Estimates, from a fitted model

Columns: ML-estimated bandgap [electron volts]; ML-estimated thermal conductivity k [W/(m K)]
Gd4 O4 Te3 1.3, 5.7
Na5 O3 Se16 V3 1.4, 0.75
Al0.832In0.168As0.04Sb0.96 1.5, 7.6
sodium cerium scandium fluoride Na3Ce3ScF15 4.7, 2.02
Ag2 Cd1 Se4 Si1 2.0, 0.430
rubidium lutetium telluride RbLu7Te11 (space group Cmce, No. 64) 1.1, 1.17
strontium rhenium hydride SrReH9 3.7, 2.23
Ca3 F2 In2 O5 4.6, 3.15
Cs9K6As5 0.9, 0.491
silver tantalum selenide AgTaSe4 0.63, 0.97
Ni4W3I2O18 2.9, 2.20
lithium zinc tin oxide LiZn3Sn2O6 2.8, 2.17
Ce0.5Tb0.5V2BiO8 2.2, 1.89
Br5 Fe1 K2 O15 2.9, 1.54
Ce1 In3 Se6 1.1, 0.74
calcium tin sulfide Ca0.2Sn0.8S 1.2, 0.85
Zn0.2Ga0.78As0.8Te0.22 1.3, 7.0
neodymium boride NdB66 0.9, 66
Sr2Cr0.9P0.1ReO6 0.24, 3.35
BrI3Mn3Se (space group P21/m) 3.4, 1.08
As2 Ce5 Cl3 S9 2.3, 0.99
AgSr2GaSe4 2.0, 0.71
barium tantalum gallium oxide Ba2TaGaO6 4.3, 4.15
calcium strontium zinc nitride CaSr1.3Zn0.7N2 1.7, 2.81
calcium zinc phosphide CaZnP (space group I4/mmm, No. 139) 1.4, 3.61
Co2 O8 S3 4.0, 2.69
C2 Cu1 N2 O2 2.3, 3.13
thulium tin cobalt oxide Tm2Sn1.95Co0.05O7 4.3, 2.49
Na0.37Ag0.63InP2S7 (space group C2/c, No. 15) 2.4, 0.94
I5PtTl 1.1, 0.56
NaZnSe0.1S0.9O4F 6.1, 1.74
ordered Zn0.875Hg0.125Se 1.8, 2.24